Estimates for ideal, clean interfaces

crystal, method, remark, interface separation energy [J/m^2]
rock-salt InTe (111) on cubic LuMg (111), ML-predicted r2SCAN+rVV10, -, 2.74
tetragonal Si3Ge (112) [diamond structure (110)] on trigonal Ho2O2Se (01-11), ML-predicted r2SCAN+rVV10, -, 1.29
tetragonal Co2B (101) on fcc Rh (100), ML-predicted r2SCAN+rVV10, -, 4.8
P63/mmc V2GaC(0001) on Fd-3m ScNi2(111), ML-predicted r2SCAN+rVV10, -, 5.52
tetragonal YPO4 (100) on tetragonal ZnF2 (110), ML-predicted r2SCAN+rVV10, -, 1.31
P-3m1 PdTe2(0001) on P41212 Ti5Si4(100), ML-predicted r2SCAN+rVV10, -, 2.15
Fm-3m HoS(100) on Cmc21 Bi2GeO5(110), ML-predicted r2SCAN+rVV10, this method failed a lab check: work of separation, 1.65
hexagonal AuSn (10-11) on cubic antiperovskite Ca3PN (100), ML-predicted r2SCAN+rVV10, this method failed a lab check: work of separation, 1.48
Cmcm YGe3(010) on Fm-3m Pb(100), ML-predicted r2SCAN+rVV10, -, 1.49
CsCl-type NdCd (100) on cubic Ir3Ge7 (100), ML-predicted r2SCAN+rVV10, -, 3.08
fcc Pd (111) on tetragonal HgCdTe2 (001) [zincblende (100)], ML-predicted r2SCAN+rVV10, this method failed a lab check: work of separation, 1.45
hexagonal Ru7B3 (10-10) on hexagonal TaSi2 (10-11), ML-predicted r2SCAN+rVV10, -, 4.84
fcc Pt (111) on hexagonal CrSb (0001), ML-predicted r2SCAN+rVV10, -, 4.04
P63/mmc Mg(10-11) on P63/mmc VP(10-10), ML-predicted r2SCAN+rVV10, -, 1.96
cubic GaAs (100) on trigonal BaMg2Sb2 (0001), ML-predicted r2SCAN+rVV10, -, 0.99
hexagonal AgCoO2 (0001) on TiO2 (100) (P42/mnm), ML-predicted r2SCAN+rVV10, -, 0.87